# Properties predicted by machine learning for real and hypothetical materials (not simulated directly)

Nb$_{2}$TeCoSb$_{2}$ (R3m), (11$\bar{2}$0)-oriented surface by ML-r²SCAN => work function 4.35 eV